Estimates, from a fitted model

For each compound: ML-estimated rigidity modulus [GPa]; ML-estimated thermal conductivity λ [W/(cm K)]; ML-estimated bulk modulus B [GPa]
NaSn₄P₃Ca₁₂ is 27.2 0.0094 41.9
NbTiMn is 58 0.174 169
ZnZrSb₂Ni₂ is 49.3 0.0304 101
V₀.₅₈Al₀.₄₂ is 83 0.211 139
PrAl₂Rh₅ is 63 0.181 164
Ga₅BO₉ is 68 0.0440 161
Cl₁₀Cs₄Fe₃ is 9.1 0.0070 18.6
V₂PdSi is 91 0.152 189
NPH₉C₂ is 5.3 0.0247 9.9
GaB₄H₂₀N is 4.41 0.0251 7.5
Bi₂Si₂O₇ (Fd3̄m, no. 227) is 66 0.0248 117
TbAl₂C₂ is 116 0.337 146
BGe₃ is 56 0.288 90
Pr₅Tl is 16.7 0.070 37.6
ZrAl₀.₇₁₇₅Br₂.₁₅₂₅ is 13.5 0.0132 24.5
Tb0.9Gd0.1 is 22.6 0.061 40.5
Nb₃.₉₁Ge₀.₀₉ is 36.4 0.328 178
Ba₂Pd₃O₈ is 33.3 0.0461 99
BaCsF₃ is 16.1 0.0155 36.6
Zr₆AlSiC₄ is 118 0.192 156
CaNi3Ge2 is 45.8 0.214 105
W₃Sb is 91 0.160 233
Cr₀.₉Mn₀.₁B₂ is 171 0.319 228
Ho₃Rh₂ is 22.7 0.115 87
platinum(II) fluoride (PtF₂) is 24.1 0.091 106
VH₈N₄Cl (P4/nbm, no. 125) is 11.5 0.0207 20.9
FeCoPd is 64 0.72 175
R-3c BaCa3IrO6 is 49.5 0.0216 118
Sr₂MoRuO₆ is 63 0.051 177
P-1 SbI5 is 5.1 0.00482 9.0
Rb₃MnNi₃F₁₁ is 34.4 0.0227 68
CuSeBr4Cl2 is 6.0 0.0093 10.6